Within ML-r²SCAN, PdPbSi (P213) is found to have a mean sound speed of 1.70 km/s.